# A fitted model's guesses (not simulated directly)

amorphous B62Si22Nb16 oxide / ML-r2SCAN+rVV10 (remark: a learned potential made the glass) / volumetric mass density 2.46 g/cm^3
monoclinic Nb5Cu5Sn4Ge6N20 in Pm, #6 / ML-r2SCAN+rVV10 / bulk modulus K 154 GPa
cubic yttrium platinum oxide (YPt6O8) in Pm-3, #200, (210)-oriented surface / ML-r2SCAN / specific surface energy 1.25 J/m^2
In32Pd8Pb3C in P-3m1 / ML-r2SCAN / enthalpy of formation -0.21 eV per atom
trigonal Sm2O2S(0001)/hexagonal WC(10-10) / ML-r2SCAN+rVV10 (remark: this method failed a lab check) / work of separation 1.45 J/m^2
TiN(100)/1L α-In2Se3 (octahedral In down) / ML-r2SCAN+rVV10 with HSE06 band edges (remark: this method failed a lab check) / Schottky barrier height for electrons -0.55 eV
cubic Ir in Fm-3m, #225, Ta in dilute solid solution / ML-r2SCAN / solution energy referenced to the solute's elemental chemical potential -2.35 eV
cubic zinc manganese chromium oxide (ZnMnCr4O8) in F-43m, #216 / ML-r2SCAN / shear modulus 75 GPa
interface between largely disordered PtPb and a-Al2O3 / ML-r2SCAN (remark: a learned potential made the glass) / ideal work of separation with unrelaxed surfaces 0.44 J/m^2
tetragonal Y-Rh-Zn compound YRh4Zn3 in P4/mmm, #123, (112)-oriented surface / ML-RPBE / DFT (RPBE) adsorption energy for C* 1.57 eV
Cs3TlSe3 in C2/m, Bi on Se's site / ML-r2SCAN+rVV10 with HSE06 band edges (remark: further charges may be stable) / (0/−1) thermodynamic transition level above the valence band edge 1.56 eV
monoclinic potassium chromium sulfide (KCr15S24) in P2/m, #10 / ML-r2SCAN / enthalpy of formation -1.03 eV per atom